an ML model of a learned potential predicts that glassy Ge–Sb–S (13 at.% Ge, 23 at.% Sb and 64 at.% S) has a mass density of 3.38 g cm⁻³. an ML model of a learned potential predicts that glassy Si0.52Al0.37Ta0.11Ox has a mass density of 2.96 g cm⁻³. an ML model of a learned potential gives glassy Al-Si-La-O-N (cation ratio Al:Si:La = 55:30:15, N/(N+O) = 0.34) a mass density of 3.61 g cm⁻³. an ML model of a learned potential gives glassy Al0.44Sc0.3Si0.26Ox a mass density of 2.97 g cm⁻³. an ML model of a learned potential predicts that amorphous As55La28Ta17 oxynitride with 37% N has a mass density of 5.67 g cm⁻³. an ML model of a learned potential gives glassy Ga–As–Te–S (11 at.% Ga, 25 at.% As, 43 at.% Te and 21 at.% S) a mass density of 4.80 g cm⁻³. an ML model of a learned potential predicts that glassy Si0.75Y0.16La0.09Ox has a mass density of 3.04 g cm⁻³. an ML model of a learned potential predicts that glassy Sr0.53Y0.33Si0.14Ox has a mass density of 4.37 g cm⁻³. an ML model of a learned potential gives amorphous Si12As12Te30Se46 a mass density of 4.32 g cm⁻³. an ML model of a learned potential gives glassy Si-Ta-O-N (cation ratio Si:Ta = 66:34, N/(N+O) = 0.11) a mass density of 3.99 g cm⁻³. an ML model of a learned potential predicts that glassy Ge–As–Se–S (17 at.% Ge, 8 at.% As, 41 at.% Se and 34 at.% S) has a mass density of 3.30 g cm⁻³. an ML model of a learned potential predicts that glassy Sc-Ta-Si-O-N (cation ratio Sc:Ta:Si = 42:32:26, N/(N+O) = 0.22) has a mass density of 5.12 g cm⁻³. an ML model of a learned potential predicts that amorphous As22Ge21Si12S45 has a mass density of 3.03 g cm⁻³. an ML model of a learned potential predicts that glassy Ta0.62Al0.28Y0.1Ox has a mass density of 5.98 g cm⁻³. an ML model of a learned potential predicts that amorphous Sb15Ge18S67 has a mass density of 3.02 g cm⁻³. an ML model of a learned potential predicts that glassy Ge–Sb–Se (8 at.% Ge, 9 at.% Sb and 83 at.% Se) has a mass density of 4.34 g cm⁻³.